# Machine-learning estimates for possibly hypothetical materials (not simulated directly)

[ML-DFT (r2SCAN)] Ti₅Ge₃/6H-SiC(0001) stack: interface energy = 2.0 J/m²
[ML-DFT (r2SCAN)] BNiPd(100) (Pmn2₁): surface energy = 1.9 J/m2
[ML-r2SCAN+rVV10] amorphous Ni56B29Al15 oxide (remark: a learned potential made the glass): Young's modulus = 90 GPa
[ML-r2SCAN+rVV10] Bi₃SbSe₆ (P2₁/m): shear modulus = 11 GPa